Estimates, from a fitted model

Table. ML-estimated compressional wave velocity [km/s].
Ba₀.₉₂Ni₄Sb₂.₉₈Sn₉.₀₂: 4.16
Fe₅C₃: 6.9
FeSb (P6₃mc, hexagonal): 4.40
EuAgAs₂: 3.59
Hf₃Mg₈Sn₃Ge₂C₂: 4.93